| Compound | Functional | Remark | Effective work function [eV] |
|---|---|---|---|
| a-ZrO2 with a Lu3Al metal gate | ML-r²SCAN | a learned potential made the glass; this method failed a lab check | 3.60 |
| a-ZrO2 with a crystalline GaAlN2 metal gate, with 4.5 O/nm² at the interface | ML-r²SCAN | a learned potential made the glass; this method failed a lab check | 4.27 |